Surrogate-model predictions for materials that may not exist (not first-principles results)

Compound, Space group, Functional, Remark, Top optical phonon [cm-1]
Ni(YF4)2, C2/c, ML-r2SCAN+U+rVV10, without LO-TO splitting, 554
MgAuBi, F-43m, ML-r²SCAN, without LO-TO splitting, 169
Pd2NbSn, "Fm-3m, no. 225", ML-r²SCAN, without LO-TO splitting, 158
RbNa2Li3Rh2F12, "Imma, no. 74", ML-r2SCAN+U, without LO-TO splitting, 611
SnAsTe, "Pnna, no. 52", ML-r2SCAN+rVV10, without LO-TO splitting, 244
Ag2Cu3Cl8, C2/m, ML-r²SCAN, without LO-TO splitting, 301
SnGaO(AsO4), "P-1, no. 2", ML-r2SCAN+U, without LO-TO splitting, 878
NaVTeO6, "P-31c, no. 163", ML-r²SCAN, without LO-TO splitting, 742
C4H3Br4O4Rb, "P-1, no. 2", ML-r2SCAN+rVV10, without LO-TO splitting, 3015
Mg4Zn7Al10, P2/m, ML-r²SCAN, without LO-TO splitting, 334
FeTiO4·F2O, "P-1, no. 2", ML-r2SCAN+U, without LO-TO splitting, 1337
PSb3S8, "R-3m, no. 166", ML-r2SCAN+rVV10, without LO-TO splitting, 385
BaHfV2O8, "P2_1/m, no. 11", ML-r²SCAN, without LO-TO splitting, 977
K2SrPuF8, I-4m2, ML-r²SCAN, without LO-TO splitting, 459
PbVSbO6, "C2/c, no. 15", ML-r2SCAN+U, without LO-TO splitting, 727
Si7H6FNO4, "C2/c, no. 15", ML-r2SCAN+rVV10, without LO-TO splitting, 2589
WMo3S8, "P-6m2, no. 187", ML-r2SCAN+rVV10, without LO-TO splitting, 479
SrLaZnSbO6, "P2_1, no. 4", ML-r²SCAN, without LO-TO splitting, 708
BaSr7La4Sb4O24, "C222_1, no. 20", ML-r²SCAN, without LO-TO splitting, 740
Mg5Cr3Hg2OF21, "R3c, no. 161", ML-r2SCAN+U, without LO-TO splitting, 642
Er2Be2GeO7, "Pbcn, no. 60", ML-r²SCAN, without LO-TO splitting, 970
CoMgCr4S8, "F-43m, no. 216", ML-r²SCAN, without LO-TO splitting, 387
YBTe3, "Pna2_1, no. 33", ML-r²SCAN, without LO-TO splitting, 677
Sc2SnGeF14, "P3, no. 143", ML-r2SCAN+rVV10, without LO-TO splitting, 711
TaV2Be16C10, "P4/mmm, no. 123", ML-r²SCAN, without LO-TO splitting, 999
BeAl2HfN4, "P2_1/c, no. 14", ML-r²SCAN, without LO-TO splitting, 846
AgAlCr4S8, "Pccn, no. 56", ML-r²SCAN, without LO-TO splitting, 437
K3Sm2Co4GeO12, "P2_1/c, no. 14", ML-r2SCAN+U, without LO-TO splitting, 749
Sc14V8BO39, "P4mm, no. 99", ML-r2SCAN+U, without LO-TO splitting, 953
Cu2InBSe4, "I-4, no. 82", ML-r²SCAN, without LO-TO splitting, 525
DyAsO4, I41/amd, ML-r²SCAN, without LO-TO splitting, 901
CdP2, "P4_32_12, no. 96", ML-r²SCAN, without LO-TO splitting, 459